# Estimates from a network trained on simulations for possibly hypothetical materials (not first-principles results)

Sr4Be4Ge19 (space group I-43m), In on Ge's site by an ML model of the study of a defect (r2SCAN, against HSE06's band edges) (remark: further charges may be stable) -> ΔEf of the defect at midgap under optimal growth conditions for its formation 0.56 eV
Mg4Te3Se (space group Pmn21), interstitial Te, in the growth that favours it most by ML-r2SCAN+rVV10 with HSE06 band edges (remark: further charges may be stable) -> defect formation enthalpy with the Fermi energy at midgap 1.60 eV
Y2AsP (space group I-42d), As on P's site, in the growth that favours it most by ML-r2SCAN+rVV10 with HSE06 band edges (remark: further charges may be stable) -> defect formation enthalpy with the Fermi energy at midgap -0.04 eV
aluminum arsenide (space group P6_3mc), V_Al center, in the growth that favours it most by ML-r2SCAN+rVV10 with HSE06 band edges (remark: further charges may be stable) -> defect formation enthalpy with the Fermi energy at midgap 2.66 eV
zinc sulfide (space group P3m1), Co_Zn center, in the growth that favours it most by ML-r2SCAN with HSE06 band edges (remark: further charges may be stable) -> defect formation enthalpy with the Fermi energy at midgap 0.10 eV
Cd4Te3Se (space group R3m), F on Se's site, in the growth that favours it most by ML-r2SCAN+rVV10 with HSE06 band edges (remark: further charges may be stable) -> defect formation enthalpy with the Fermi energy at midgap 1.05 eV
3C-aluminum nitride, Al_i center, in the growth that favours it most by ML-r2SCAN with HSE06 band edges (remark: further charges may be stable) -> defect formation enthalpy with the Fermi energy at midgap 3.83 eV
Sr3P14 (space group P2_1/c), Ga_P center, in the growth that favours it most by ML-r2SCAN with HSE06 band edges (remark: further charges may be stable) -> defect formation enthalpy with the Fermi energy at midgap 1.30 eV
Sr3Ca2Mg15MnP14 (space group P-1), Li on Sr's site, in the growth that favours it most by ML-r2SCAN with HSE06 band edges (remark: further charges may be stable) -> defect formation enthalpy with the Fermi energy at midgap 0.66 eV
CdInGaO4 (space group R3m), Mg_In center, in the growth that favours it most by ML-r2SCAN with HSE06 band edges (remark: further charges may be stable) -> defect formation enthalpy with the Fermi energy at midgap 1.39 eV
Mg2Ga3IrO8 (space group R-3m), V_O center, in the growth that favours it most by ML-r2SCAN with HSE06 band edges (remark: further charges may be stable) -> defect formation enthalpy with the Fermi energy at midgap 2.88 eV
barium dititanate (space group Pnma), Pm_Ba center, in the growth that favours it most by ML-r2SCAN with HSE06 band edges (remark: further charges may be stable) -> defect formation enthalpy with the Fermi energy at midgap -1.25 eV
N2SeS2O2 (space group C2/c), P_N center by an ML model of the study of a defect (r2SCAN+rVV10, against HSE06's band edges) (remark: further charges may be stable) -> ΔEf of the defect at midgap under optimal growth conditions for its formation 4.65 eV
Sr2GaGeN (space group P2_1/m), Cr_Ga center, in the growth that favours it most by ML-r2SCAN with HSE06 band edges (remark: further charges may be stable) -> defect formation enthalpy with the Fermi energy at midgap 1.94 eV
magnesium selenide (space group R3m), H_i center, in the growth that favours it most by ML-r2SCAN with HSE06 band edges (remark: further charges may be stable) -> defect formation enthalpy with the Fermi energy at midgap 1.98 eV
monocalcium aluminate (space group P2_1/c), Cd_Al center by an ML model of the study of a defect (r2SCAN, against HSE06's band edges, with one trapped carrier's self-interaction removed) (remark: further charges may be stable) -> ΔEf of the defect at midgap under optimal growth conditions for its formation 1.74 eV